crystal, symmetry, theory, ε_s
ruthenium molybdenum selenide Ru2MoSe6, P-6m2, ML-r²SCAN and r²SCAN+rVV10, 15
thallium cerium oxide Tl2CeO3, C2/m, ML-r²SCAN, 29